Values estimated by a neural network for real and hypothetical materials (not calculations).

At the ML-r2SCAN+rVV10 level, InTaS4 in P2_1, monoclinic shows an energy of cohesion of 4.8 eV atom⁻¹. According to ML-r2SCAN meta-GGA, Rh2ZnSn in Fm-3m, cubic has an energy of cohesion of 4.4 eV atom⁻¹. At the ML-r2SCAN+rVV10 level, Na2MgAs2 in P4/mbm, tetragonal shows an energy of cohesion of 2.6 eV atom⁻¹. At the ML-r2SCAN+rVV10 level, TaOBr3 in P42/mnm shows an energy of cohesion of 4.7 eV atom⁻¹. At the ML-r2SCAN+rVV10 level, La8P4Se3Te in R-3m, rhombohedral shows an energy of cohesion of 5.7 eV atom⁻¹. At the ML-r2SCAN meta-GGA level, Y12SbNb3O28 in C2/m shows an energy of cohesion of 7.0 eV atom⁻¹. According to ML-r2SCAN meta-GGA, CaZr6Te4 in Cmcm has an energy of cohesion of 5.0 eV atom⁻¹. At the ML-r2SCAN+rVV10 level, ZnTaWN3 in P3m1, trigonal shows an energy of cohesion of 6.3 eV atom⁻¹. According to ML-r2SCAN meta-GGA, AgZn8Ge5 in I-4, tetragonal has an energy of cohesion of 2.3 eV atom⁻¹. According to ML-r2SCAN+rVV10, Y2Sc6Si3Te3Se in P-3m1, trigonal has an energy of cohesion of 5.2 eV atom⁻¹. According to ML-r2SCAN meta-GGA, SrS2 in I4_1/amd, tetragonal has an energy of cohesion of 4.2 eV atom⁻¹. According to ML-r2SCAN meta-GGA, TaMn3Al6Ge4 in C2/m, monoclinic has an energy of cohesion of 4.0 eV atom⁻¹. According to ML-r2SCAN meta-GGA, Mn5Si3 in P6_3/mcm, hexagonal has an energy of cohesion of 4.2 eV atom⁻¹. According to ML-r2SCAN meta-GGA, Ti4Ru5Ga in P4/mmm has an energy of cohesion of 6.1 eV atom⁻¹. At the ML-r2SCAN meta-GGA level, CsSc3Pt2Te in I4/mmm, tetragonal shows an energy of cohesion of 4.9 eV atom⁻¹. At the ML-r2SCAN meta-GGA level, In2Bi in I4/mmm, tetragonal shows an energy of cohesion of 2.3 eV atom⁻¹.